Q: What does ML-r2SCAN give for a neutral C vacancy (V_C) in Zr3Al4C6 (No. 166) (C-rich growth conditions)?
A: The defect formation energy is 0.11 eV.

Task: estimate the ML-r2SCAN result for a neutral N vacancy (V_N) in Gd3Ni2Tl2N3 (No. 139) (N-rich growth conditions).
Answer: defect formation energy 2.29 eV